formula; space group; functional; lowest plasma frequency ωp [eV]
Y5Au4In; P4/mmm; ML-r2SCAN; 3.9